# Neural-network predictions for materials that may not exist

## SrAg4In4 (I4/m)
ML-DFT (r2SCAN) results
σ_abs/V for a small spherical nanoparticle in water at λ = 700–1350 nm: 3.29 μm²/μm³